crystal; space group; case; method; energy to exchange two nearby atoms [eV]
CrRh; Pmma; Cr and Rh on each other's sites, charge: 0; ML-r2SCAN; 0.65
CdLi2MgP2; #122; Mg and Li on each other's sites, charge: 0; ML-r2SCAN+rVV10; 0.48
Fe4Si7TiZr3; #12; Fe and Si on each other's sites, charge: 0; ML-r2SCAN; 1.89
NaCuAl2Te4; I-4; Cu and Na on each other's sites, charge: 0; ML-r2SCAN+rVV10; 0.07
Bi12Ga3LaRh5; #204; Ga and Rh on each other's sites, charge: 0; ML-r2SCAN; 1.77
ordered Al0.875Ga0.125P; #2; Al and P on each other's sites, charge: 0; ML-r2SCAN; 4.25
BMoO5; #85; Mo and B on each other's sites, charge: 0; ML-r2SCAN+U+rVV10; 2.77
As3Li5MgZn; #156; Li and Mg on each other's sites, charge: 0; ML-r2SCAN; 0.43
Y2Mn2Te5; P63/mmc; Mn and Y on each other's sites, charge: 0; ML-r2SCAN+rVV10; 0.90
CaAsPO6; C2/c; Ca and P on each other's sites, charge: 0; ML-r2SCAN; 6.47
La3O7P; #63; La and P on each other's sites, charge: 0; ML-r2SCAN; 4.17
Tm5Sb3; I4mm; Tm and Sb on each other's sites, charge: 0; ML-r2SCAN; 3.40
NiSi2Y; #166; Ni and Y on each other's sites, charge: 0; ML-r2SCAN; 5.07
BaMg3Sb3; #194; Sb and Ba on each other's sites, charge: 0; ML-r2SCAN; 3.32
CSe2Ti6; #35; C and Se on each other's sites, charge: 0; ML-r2SCAN; 2.26
Sr3IrO6; R-3; Sr and Ir on each other's sites, charge: 0; ML-r2SCAN; 5.32
In2S; #63; In and S on each other's sites, charge: 0; ML-r2SCAN+rVV10; 1.02
LaCu2Ge2; I4/mmm; Cu and Ge on each other's sites, charge: 0; ML-r2SCAN; 1.38
CrO6RuSr3; #15; Cr and Ru on each other's sites, charge: 0; ML-r2SCAN+U; 0.70
AgAl6Ni2; #30; Ag and Al on each other's sites, charge: 0; ML-r2SCAN; 0.49
Ag3Co6Ga3La4Pt2; #69; Co and La on each other's sites, charge: 0; ML-r2SCAN; 2.73
Co3Cr; #225; Co and Cr on each other's sites, charge: 0; ML-r2SCAN; -0.11
CMgN2; #166; C and N on each other's sites, charge: 0; ML-r2SCAN; 3.24
O3Rh2(II); -; O and Rh on each other's sites, charge: 0; ML-r2SCAN; 6.53
HfN4Zr4; #87; Hf and Zr on each other's sites, charge: 0; ML-r2SCAN; 0.09
Ni2Rh4Sn2Ga; I4/mmm; Ni and Rh on each other's sites, charge: 0; ML-r2SCAN; -0.03
MnNi6Zn2; #69; Ni and Mn on each other's sites, charge: 0; ML-r2SCAN; -0.07
Ba3Sc2Te6; #139; Sc and Ba on each other's sites, charge: 0; ML-r2SCAN; 2.11
Ge3MgNi5Sb; #166; Ge and Sb on each other's sites, charge: 0; ML-r2SCAN; 0.14
Ca4Ag3; R-3m; Ca and Ag on each other's sites, charge: 0; ML-r2SCAN; 1.34
Ni2Sb2Sr; #139; Sb and Ni on each other's sites, charge: 0; ML-r2SCAN; 2.58
Ti5CdB8; P-6m2; B and Ti on each other's sites, charge: 0; ML-r2SCAN; 7.14